README: all listed values are machine-learned estimates of what the stated method would give and should not be cited as calculations or measurements. Some random noise has been added.

If you need the pair dissociation energy (energy needed to split the neutral pair into isolated neutral defects) for a single Ru atom replacing Zn adjacent to Te on the Se sublattice in ZnSe (F-43m), ML-estimated HSE06 gives 0.66 eV.
With ML-estimated HSE06, the defect-defect binding energy for an interstitial vanadium atom as a nearest neighbour of F occupying one O site in α-quartz SiO2 (remark: all defects neutral) is 0.42 eV.
Note that the ML-estimated r2SCAN segregation energy (minimum dopant energy over interface sites minus its energy within the semiconductor) for a single Pd interstitial at the interface between Nb2Se3 and Si(110) (remark: an idealized interface) is -1.6 eV.
In ML-estimated HSE06, the binding energy (cost of moving the two defects far apart, all species neutral) associated with interstitial Ag adjacent to an interstitial C atom in β-Ga2O3 is 1.3 eV.
Entry for a defect pair in SiGe, ordered as zinc blende (the real alloy is random) with the F interstitial next to substitutional Ca on the Ge site: ML-estimated HSE06 pair binding energy (energy of the isolated neutral defects minus that of the neutral pair) = 2.40 eV.
For Ag(111) on rock salt-type ZrN(001) with 8.6 atoms of H per square nanometre where the two meet (remark: not checked against measurements), we find the ML-estimated r2SCAN work of separation (relaxed, with the impurity staying on whichever surface gives the lower energy) to be 1.28 J/m2.
The predicted trapping energy (energy released when the neutral cluster binds one more neutral interstitial) for the Se4V complex in silicon with interstitial Zn attached, using ML-estimated HSE06, is 0.8 eV.
ML-estimated r2SCAN+rVV10 | Fe(110) bonded to La-ended La2SiO5(010) (X1 oxyorthosilicate structure) with O at a coverage of 1/3 ML in between (remark: this method failed a lab check: a work of adhesion's change between two substrates) | relaxed interfacial work of separation | 1.0 J/m²
